| Crystal | Symmetry | Functional | Spin-orbit-corrected cohesive energy E_coh [eV atom⁻¹] |
|---|---|---|---|
| scandium zirconium nitride (Sc₂Zr₄N₃) | P4₂/mnm, tetragonal | ML-r2SCAN meta-GGA | 6.4 |
| Y-Ta-Ni-Pt compound Y₅TaNiPt₆ | I4/mmm, tetragonal | ML-r2SCAN meta-GGA | 5.9 |
| AuSn₈Sc₂YC₃ | P3m1, trigonal | ML-r2SCAN meta-GGA | 4.5 |
| Ca4PbBiO | I4mm | ML-r²SCAN+rVV10 | 3.8 |
| SeBi₂ | Cmmm, orthorhombic | ML-r²SCAN+rVV10 | 2.3 |
| GePt₆B₃ | Cm, monoclinic | ML-r2SCAN meta-GGA | 5.5 |
| ordered SiTe₀.₅Se₀.₅ | I4₁/amd, tetragonal | ML-r²SCAN+rVV10 | 3.5 |
| Mn-Co-Ru-Sn compound MnCoRuSn | F4̄3m, cubic | ML-r2SCAN meta-GGA | 4.4 |
| Y-Co-Sn-Mn compound Y₂CoSnMn₄ | Amm2, orthorhombic | ML-r2SCAN meta-GGA | 3.8 |
| Dy-Th-Ru compound Dy₃ThRu₃ | R3m, rhombohedral | ML-r2SCAN meta-GGA | 5.5 |
| barium tin germanide (Ba₆SnGe₂) | Immm, orthorhombic | ML-r2SCAN meta-GGA | 3.1 |
| La-Pd-Au compound La₂Pd₃Au₂ | C2/m, monoclinic | ML-r2SCAN meta-GGA | 4.7 |
| strontium bismuth zinc antimonide (SrBi₂ZnSb) | P2₁/m, monoclinic | ML-r2SCAN meta-GGA | 2.3 |
| Sr2Si3 | Pnna | ML-r²SCAN+rVV10 | 4.1 |
| Bi3S4 | R3m | ML-r²SCAN+rVV10 | 2.8 |
| Ca-Pd-Cu-Ga compound CaPd₄CuGa₂ | Pm, monoclinic | ML-r2SCAN meta-GGA | 4.1 |